Machine-learning estimates, not calculations

ML-estimated r2SCAN+rVV10 gives P-4m2 CdZnTe2(001) [zincblende (100)] on Fm-3m LiF(100) a W_sep of 0.29 J m⁻². ML-estimated r2SCAN+rVV10 gives BaS(100) with a Nb2AlC(10-10) overlayer (remark: this method failed a lab check: work of separation) a W_sep of 0.96 J m⁻². ML-estimated r2SCAN+rVV10 predicts that GeSe(001) with a PbSe(110) overlayer has a W_sep of 0.44 J m⁻². ML-estimated r2SCAN+rVV10 gives Imm2 Cu2GeTe3(010) on R-3m CaCN2(01-12) (remark: this method failed a lab check: work of separation) a W_sep of 0.34 J m⁻². ML-estimated r2SCAN+rVV10 predicts that Sr2Ta2O7(010) with a HoRh(110) overlayer (remark: this method failed a lab check: work of separation) has a W_sep of 1.3 J m⁻². ML-estimated r2SCAN+rVV10 predicts that ZrRh3(110) with a Zr5Ge3(10-10) overlayer has a W_sep of 4.94 J m⁻². ML-estimated r2SCAN+rVV10 gives CuInO2(01-12) with a Ni3Sn4(20-1) overlayer (remark: this method failed a lab check: work of separation) a W_sep of 1.08 J m⁻². ML-estimated r2SCAN+rVV10 gives BaSe(100) with a Nb2AlC(10-10) overlayer (remark: this method failed a lab check: work of separation) a W_sep of 0.96 J m⁻². ML-estimated r2SCAN+rVV10 gives an Y(0001)/YTaO4(010) stack (remark: this method failed a lab check: a work of adhesion's change between two substrates) a W_sep of 1.55 J m⁻². ML-estimated r2SCAN+rVV10 predicts that FeNi3(111) with an AuSn4(001) overlayer has a W_sep of 2.64 J m⁻². ML-estimated r2SCAN+rVV10 gives Pa-3 PdAs2(111) on R-3m Sb(0001) a W_sep of 1.03 J m⁻². ML-estimated r2SCAN+rVV10 gives R-3m CuRhO2(10-14) on P21/c Sr2B2O5(001) a W_sep of 0.59 J m⁻².